Formula	Symmetry	Case	Method	Remark	Result
amorphous Nb31Se69	-	-	ML-r²SCAN+rVV10	a learned potential made the glass	ρ 4.87 g cm⁻³
La3CoGa2O9	P-3m1, no. 164	-	ML-HSE06, on the structure from r²SCAN+U	-	high-frequency relative permittivity 4.85
amorphous 81.9SiO2–14.5MgO–3.6Al2O3 (mol%)	-	-	ML-r²SCAN	a learned potential made the glass	static relative permittivity εr 4.73
InxGa1−xP (x = 0.5)/In0.875Ga0.125As0.3125P0.6875 heterostructure on InAs0.4375P0.5625(110)	-	-	ML-HSE06 + spin-orbit coupling	this method failed a lab check	VBO (In0.5Ga0.5P − In0.875Ga0.125As0.3125P0.6875) 0.03 eV
HfSiCS	P63mc, no. 186	-	ML-r²SCAN	-	shear elastic modulus 56 GPa
Sr3Nb4O12	Im-3, no. 204	-	ML-r²SCAN	without LO-TO splitting	highest optical phonon frequency at Γ 756 cm^-1
Mg4BeS5	I-4m2, no. 119	beryllium-on-magnesium antisite defect, in the growth that favours it most	ML-r²SCAN with HSE06 band edges	further charges may be stable	ΔHf (EF = E_VBM + Eg/2) 0.09 eV
Ti4CrIn3	P4/mmm	-	ML-r²SCAN	-	bulk modulus B 105 GPa
InGeSe	R-3m, no. 166	bromine on the selenium site	ML-HSE06	further charges may be stable	(+1/0) defect level above the top of the valence band 0.76 eV
Pu4TeBr5	C2/m, no. 12	-	ML-r²SCAN	-	ΔHf -1.68 eV per atom
CrNiPtRh4W	Amm2, no. 38	-	ML-r²SCAN	-	plasma energy 3.37 eV
YRh2(110) on top of LaOCl(001)	-	-	ML-r²SCAN+rVV10 with HSE06 band edges	this method failed a lab check	n-type Schottky barrier height 1.46 eV